Machine-learning estimates, not calculations

## zinc-blende BAs, O interstitial beside a V_B vacancy
ML-predicted HSE06 results
stabilization energy of the pair in v_B(0) + O_i(0) + h⁺ → v_B–O_i(+1): 1.56 eV

## alpha-Al2O3 (R-3c), Ca on Al's site next to Zn on Al's site
surrogate HSE06 results
binding energy for Ca_Al(-1) + Zn_Al(0) → Ca_Al–Zn_Al(-1): 0.39 eV

## A-type La2O3, H_i-N_i complex
ML-HSE06 results
binding energy with the Fermi level at the conduction band's bottom: 0.17 eV

## β-Si3N4, C on the N site paired with a C_Si substitution
ML-predicted HSE06 results
neutral binding energy: 1.45 eV